These calculated values have been blurred a little, so none is exact.

System: the Ti_Hf-Sc_Hf associate in HfO2 (Pca21) (remark: the host may rearrange around Sc_Hf–Ti_Hf(+1); the host may rearrange around Sc_Hf(+1)); functional: approximate PBE0; binding energy of the complex for Sc_Hf^1+ + Ti_Hf^0 → (Sc_Hf–Ti_Hf)^1+ (isolated defects minus complex): 0.41 eV.
Q: What is the approximate HSE06 hybrid DFT binding energy of the complex for EF at the VBM (isolated defects minus complex) for the Sn_C-Ge_C associate in diamond (C) (remark: Ge_C–Sn_C(+2) may not be converged)? A: about -2.01 eV.
For the K_i-Sn_Si associate in alpha-quartz SiO2 (remark: the host may rearrange around Sn_Si–K_i(-1); the host may rearrange around K_i(-1)), the approximate HSE06 hybrid DFT binding energy of the complex for EF at the CBM (isolated defects minus complex) is about 3.6 eV.
We consider the Mg_Si-Ge_Si associate in low quartz (SiO2) (remark: the host may rearrange around Mg_Si(0)), for which the approximate PBE0 binding energy of the complex for Ge_Si^0 + Mg_Si^0 → (Ge_Si–Mg_Si)^0 (isolated defects minus complex) is 0.38 eV.
Estimated binding energy of the complex for C_As^1- + H_i^1+ → (C_As–H_i)^0 (isolated defects minus complex) for the H_i-C_As associate in CuAu-I ordered InGaAs2 (P-4m2, chemically ordered alloy) (approximate r2SCAN meta-GGA): about 1.42 eV.
Turning to the La_Al-F_O associate in corundum (Al2O3), the approximate HSE06 hybrid DFT binding energy of the complex for F_O^1+ + La_Al^1+ → (F_O–La_Al)^2+ (isolated defects minus complex) amounts to 0.66 eV.
Modelling the H_i-Ti_Hf associate in HfSiO4 (I41/amd) with approximate PBE0, one finds that the binding energy of the complex for Ti_Hf^1- + H_i^1+ → (Ti_Hf–H_i)^0 (isolated defects minus complex) is about 0.77 eV.
The predicted binding energy of the complex for C_O^2- + Li_i^1+ → (C_O–Li_i)^1- (isolated defects minus complex) for the Li_i-C_O associate in α-quartz SiO2, using approximate r2SCAN meta-GGA, is 2.83 eV.
